ML-r²SCAN+rVV10 predicts that monoclinic KScSiS4 (P21/m, no. 11) has an effective mass (holes) of 1.06 mₑ.
ML-r²SCAN+rVV10 gives hexagonal LaCu2(10-10) on monoclinic Ti8Se3(20-1) (remark: this method failed a lab check) a W_sep of 3.11 J m⁻².
ML-r²SCAN+U predicts that Sr2HfMoO6 (C2/m) has an average electron effective mass of 0.86 mₑ.
ML-r2SCAN gives monoclinic Na3Mg2NO6 (C2/m, no. 12) an optical dielectric constant calculated with r2SCAN of 2.86.